Zn$_2$Au$_4$Sc$_3$ [C2/m] by ML-r2SCAN -> ε″(633 nm) 14.6
AuLuOSe [P2$_1$] by ML-r2SCAN+rVV10 -> hole density-of-states effective mass 1.68 m0
Ba2SnO4 [Imma] by ML-r2SCAN -> zero-point energy correction 48.9 meV atom⁻¹
RhGaZnO$_4$ [P2$_1$/c] by ML-r2SCAN + spin-orbit coupling -> r2SCAN E$_g$ w/ SOC 1.53 eV